Machine-learning estimates, not calculations

Formula & Case & Method & Remark & Depth of the -2/-3 level below the CBM [eV] \\
\hline
zinc-blende SiGe & Ga occupying one Si site and the Ca_Si substitutional defect side by side, an ordered alloy & surrogate HSE06 & shallow levels aren't counted & 0.17 \\